Surrogate-model predictions

Q: What does estimated HSE06 hybrid DFT give for a defect pair of a B substitutional and the vanadium interstitial in c-elemental silicon (remark: shallow levels aren't counted)?
A: The (+/0) level's depth below the conduction band minimum is 0.31 eV.

Q: What does ML-HSE06 hybrid DFT give for a defect pair of a W-for-Zr substitution and the Cu interstitial in monoclinic zirconium oxide (remark: shallow levels aren't counted)?
A: The (4+/3+) level's depth below the conduction band minimum is 3.42 eV.

Task: estimate the ML-predicted HSE06 hybrid DFT result for Na on Hf's site next to Sr on Hf's site in HfZrO4 [Pc] (an ordered alloy) (remark: shallow levels aren't counted).
Answer: (0/−) level's depth below the conduction band minimum 4.56 eV

Task: estimate the surrogate HSE06 hybrid DFT result for a defect pair of an Al-for-Si substitution and a Ga-for-Zr substitution in zirconium orthosilicate (ZrSiO₄) [I4₁/amd] (remark: shallow levels aren't counted).
Answer: (0/−) level's depth below the conduction band minimum 5.39 eV

Q: What does ML-predicted HSE06 hybrid DFT give for a defect pair of a Te-for-O substitution and a Ti-for-Hf substitution in ferroelectric orthorhombic hafnium dioxide (remark: shallow levels aren't counted)?
A: The (−/2−) level's depth below the conduction band minimum is 0.92 eV.

Task: estimate the ML-estimated HSE06 hybrid DFT result for a defect pair of an In-for-Al substitution and a Si-for-Al substitution in alpha-aluminium oxide (remark: shallow levels aren't counted).
Answer: (−/3−) level's depth below the conduction band minimum 0.49 eV

Task: estimate the surrogate HSE06 hybrid DFT result for Cd on Si's site next to Sc on Si's site in β-Si3N4 [P63/m] (remark: shallow levels aren't counted).
Answer: (0/−) level's depth below the conduction band minimum 5.05 eV

Q: What does estimated HSE06 hybrid DFT give for a defect pair of a Hf-for-B substitution and a vacant B site in cubic boron nitride (remark: shallow levels aren't counted)?
A: The (+/0) level's depth below the conduction band minimum is 4.78 eV.

Q: What does ML-HSE06 hybrid DFT give for a defect pair of a Ca-for-In substitution and antisite Ga on the Zn sublattice in indium gallium zinc oxide (InGaZnO₄) [P2/m] (modeled as an ordered alloy) (remark: shallow levels aren't counted)?
A: The (+/0) level's depth below the conduction band minimum is 2.85 eV.

Task: estimate the ML-predicted HSE06 hybrid DFT result for Ca on Al's site next to Si on La's site in rhombohedral LaAlO3 [R-3c] (remark: shallow levels aren't counted).
Answer: (+/0) level's depth below the conduction band minimum 4.6 eV

Q: What does ML-estimated HSE06 hybrid DFT give for a defect pair of an As-for-Zn substitution and the Mn interstitial in sphalerite (zinc(II) sulfide) (remark: shallow levels aren't counted)?
A: The (2+/+) level's depth below the conduction band minimum is 2.05 eV.

Q: What does surrogate HSE06 hybrid DFT give for a defect pair of a vacant O site and the Ni interstitial in zircon-type hafnium orthosilicate (remark: shallow levels aren't counted)?
A: The (−/2−) level's depth below the conduction band minimum is 1.38 eV.

Q: What does estimated HSE06 hybrid DFT give for a defect pair of a Ti-for-Al substitution and the Mn interstitial in 2H-aluminium nitride (remark: shallow levels aren't counted)?
A: The (3+/2+) level's depth below the conduction band minimum is 4.36 eV.

Q: What does ML-estimated HSE06 hybrid DFT give for a defect pair of an As-for-O substitution and a vacant O site in α-quartz silicon dioxide [P3₂21] (remark: shallow levels aren't counted)?
A: The (0/−) level's depth below the conduction band minimum is 3.38 eV.

Task: estimate the ML-estimated HSE06 hybrid DFT result for a defect pair of a Ba-for-Ge substitution and a C-for-Ge substitution in tetragonal germanium oxide (remark: shallow levels aren't counted).
Answer: (+/0) level's depth below the conduction band minimum 3.04 eV

Q: What does surrogate HSE06 hybrid DFT give for B on Ge's site next to Mg on Ge's site in zinc-blende SiGe [F-43m] (an ordered alloy) (remark: shallow levels aren't counted)?
A: The (−/3−) level's depth below the conduction band minimum is 0.5 eV.